Output of a DFT surrogate for known or invented materials.

Within ML-r²SCAN+rVV10, Ba4AlBi4 in P42/nmc is found to have an interband ε2 (1 eV) of 4.04. Sc5Cu2Ga5 in Immm, No. 71 was studied in ML-DFT (r2SCAN), where its interband ε2 (1 eV) equals 31.9. Within ML-DFT (r2SCAN), Nb3TcSi8 in I4/mmm, No. 139 is found to have an interband ε2 (1 eV) of 16.9. Pt2PdZn in I-4m2, No. 119 was studied in ML-DFT (r2SCAN), where its interband ε2 (1 eV) equals 48.1. SrZnIn3 in I4mm was studied in ML-DFT (r2SCAN), where its interband ε2 (1 eV) equals 20.9. Sc4HfRu in P4/mmm was studied in ML-DFT (r2SCAN), where its interband ε2 (1 eV) equals 36.5. Sn2In8Ga in P4/mmm was studied in ML-DFT (r2SCAN), where its interband ε2 (1 eV) equals 72. HfC2 in I4/mmm, No. 139 was studied in ML-DFT (r2SCAN), where its interband ε2 (1 eV) equals 6.9.